## interface between Ge0.6Ti0.4O1.22N0.52 and GaN
ML-r2SCAN with hybrid band edges results
remark: a learned potential made the glass; this method failed a lab check
electron barrier height: 0.83 eV